compound & space group & case & method & E_vac − E_VBM [eV] \\
\hline
Mg2SiP2 & P21/c & (11-1) surface, from the bulk band edges & ML-r2SCAN+rVV10 & 4.30 \\
Ca2SrWO6 & R-3 & (0001) surface, from the bulk band edges & ML-hybrid DFT (HSE06) & 4.74 \\
LiH21C21N4O11 & P2_1/c & (1 1 -1) surface, from the bulk band edges & ML-DFT (r2SCAN) & 5.99 \\
Sb2S3 & P2_1/c & (0 1 0) surface, from the bulk band edges & ML-hybrid DFT (HSE06) & 6.07 \\
KLaP2S6 & P2_1 & (1 0 -2) surface, from the bulk band edges & ML-hybrid DFT (HSE06) & 6.25 \\
ZrO2 & Pbcn & (001) surface, from the bulk band edges & ML-hybrid DFT (HSE06) & 8.64 \\
LaY7O12 & C2/c & (0 1 1) surface, from the bulk band edges & ML-hybrid DFT (HSE06) & 6.62 \\
KBaPO4·H2O & Pmn2_1 & (1 1 0) surface, from the bulk band edges & ML-DFT (r2SCAN) & 5.54 \\
NaNb3O7 & Pmmn & (010) surface, from the bulk band edges & ML-r2SCAN+U & 3.08 \\
LiGdP2S6 & P-1 & (01-1) surface, from the bulk band edges & ML-hybrid DFT (HSE06) & 6.92 \\
CaFeF5 & C2/c & (1 0 -2) surface, from the bulk band edges & ML-hybrid DFT (HSE06) & 9.34 \\
Fr2Sb3 & Fmmm & (0 0 1) surface, from the bulk band edges & ML-hybrid DFT (HSE06) & 2.39 \\